Machine-learning estimates, not calculations

We ran ML-predicted HSE06 on Si on C's site next to interstitial C in C (Fd-3m) and found that its E_bind for Si_C^0 + C_i^0 → (Si_C-C_i)^0 (positive if bound) is 1.21 eV.
When a calcium-on-tin substitution neighboring a tantalum-on-tin substitution in cassiterite (SnO2) is calculated with ML-predicted HSE06, the E_bind for Ca_Sn^- + Ta_Sn^+ → (Ca_Sn-Ta_Sn)^0 (positive if bound) is 0.99 eV.